Estimates, from a fitted model

ML-estimated bandgap [electron-volts]:
Eu2Ga10Se20Sr3 | 2.34
SnO1.99Se0.01 | 3.72
As0.95P0.05 | 0.70
KInSi₂Rh₂S₉ | 1.72
CrIn₂₁B₃As₂₅ | 0.54
Rb₄Sn(PbI₄)₃ | 1.53
Y0.75Bi0.25O0.7H1.6 | 1.93
Cs4Hf3S14 | 2.58
KNbS₆ | 1.99
LiEu₂Br₅ | 3.33
CuCd₃(TeCl₂)₂ | 2.24
EuLaTa2S6 | 0.64
RbPSe₅.₄Te₀.₆ | 1.98
Sm₂MnO₄ | 3.15
InGaCo₉O₁₂ (R3̄m, rhombohedral) | 2.47
YTa₀.₁P₀.₉S₄ | 2.69
P212121 As1.8Sb0.2O5 | 3.96
Li₁.₉₆NiAg₀.₀₄Sn₃S₈ | 1.25
Cs₀.₉₅Ca₀.₀₅F (Fm3̄m, cubic) | 9.41
BaCrTeO₆ | 1.82
Sb₀.₂₅As₁.₇₅SO₆ | 4.54
In₁.₇₂As₀.₂₃₄P₀.₀₂₆S₃ (P3̄m1, trigonal) | 2.27
Bi₅S₄AuO₂₁ | 2.81
PbS₀.₆O₀.₄ | 1.07